* hexagonal gallium(III) phosphide (GaP) (space group P6_3mc), Cu_{Ga} defect: an ML model of the study of a defect (r2SCAN, against HSE06's band edges) (remark: further charges may be stable) formation energy of the defect with the Fermi level at mid-gap, under growth conditions that favour it 0.71 eV
* monoclinic Mg24Al6In16Cu4Rh5 (space group C2/m): ML-DFT-r2SCAN E_form -0.26 eV atom⁻¹
* rhombohedral Ag2Sb2TeO9 (space group R-3), Va_{O}^{0} defect, O-rich conditions: ML-r2SCAN+rVV10 defect formation enthalpy ΔH_f 2.27 eV
* monoclinic disodium disulfate (Na2S2O7) (space group C2/c), (0 2 1) face, from the bulk band edges: ML-r2SCAN+U ionization potential 8.10 eV
* monoclinic Mg3TiO2(BO3)2 (space group Pm): ML-r2SCAN+rVV10 K_0 135 GPa
* amorphous Si65Mg35 oxynitride with 33% N: ML-DFT-HSE06 (remark: a learned potential made the glass) predicted gap with tail states 4.31 eV
* rhombohedral lanthanum hafnium nitride La3Hf4N8 (space group R-3m): ML-HSE06+D3 E_form -1.72 eV atom⁻¹
* tetragonal BaTe3Al5 (space group P4/mmm): ML-DFT-r2SCAN E_form -0.44 eV atom⁻¹
* amorphous SiO2/HfO2 gate stack with 3.6×10¹⁴ cations/cm² in its 50% Al–50% Tl oxide dipole layer: ML-DFT-r2SCAN (remark: a learned potential made the glass; this method failed a lab check; the HfO2 is largely crystalline) ΔVt -0.729 V
* RhTe/AlAs(001): ML-DFT-r2SCAN γ_int 0.47 J m⁻²
* In0.5625Ga0.4375As/AlAs0.75Sb0.25 heterojunction, pseudomorphic on AlAs0.625Sb0.375(110): ML-HSE06 + SOC (remark: this method failed a lab check) valence band offset ΔE_v (positive if lower in AlAs0.75Sb0.25) 0.23 eV
* monoclinic Sr2GaGeP (space group P2_1/m), P_{Ge} defect, at the allowed chemical potentials that minimize its formation energy: ML-r2SCAN+rVV10 with HSE06 band edges (remark: further charges may be stable) E_form (E_F at midgap) 0.49 eV
* Ca3SiS5 (space group P4/nmm): ML-DFT-r2SCAN E_form -1.87 eV atom⁻¹
* Ca3GeO (space group Pm-3m), O migration by the vacancy mechanism, charge: -2, path: the easiest: ML-r2SCAN on a learned potential's paths activation energy for migration 3.92 eV
* LaBi(100) [Fm-3m] deposited on HfO2(010) [Pbca], fit 3: ML-r2SCAN+rVV10 with HSE06 band edges (remark: this method failed a lab check) Schottky barrier height for electrons 1.33 eV
* Pd2Si(10-10) [P-62m] deposited on ZnWO4(010) [P2/c]: ML-r2SCAN+rVV10 with HSE06 band edges (remark: this method failed a lab check) Schottky barrier height for electrons 0.38 eV
* monoclinic cesium zirconium chloride CsZr2Cl7 (space group P2_1/m): ML-r2SCAN+rVV10 m_e* 5.7 m_e
* monoclinic barium magnesium fluoride BaMg2F8 (space group C2/m): ML-DFT-r2SCAN m_e* 8.4 m_e
* trigonal Na2SiSeS3O2 (space group P3m1), vacancy-mediated sodium self-diffusion, ion charge: 1, path: the easiest: ML-HSE06 on a learned potential's paths activation energy for migration 0.40 eV
* amorphous Y–Ta–O (18.6 at.% Y, 15.3 at.% Ta and 66.1 at.% O): ML-r2SCAN+rVV10 (remark: a learned potential made the glass) formation energy -3.51 eV atom⁻¹
* tetragonal intermetallic La2Ti6Fe3Mo2 (space group P4/nmm): ML-DFT-r2SCAN E_form -0.01 eV atom⁻¹
* hexagonal intermetallic CaPdSn (10-12) surface (space group P-62m): ML-DFT-r2SCAN electron work function 3.49 eV
* SiC2N4(110) [Pn-3m]/Ti3Se4(10-10) [P6_3/m] stack: ML-r2SCAN+rVV10 (remark: this method failed a lab check) ideal work of separation (W_sep) 0.94 J m⁻²
* trigonal Na2Si(PO4)2 (space group P-3), N_{O} defect, at the allowed chemical potentials that minimize its formation energy: ML-r2SCAN with HSE06 band edges (remark: further charges may be stable) E_form (E_F at midgap) 1.60 eV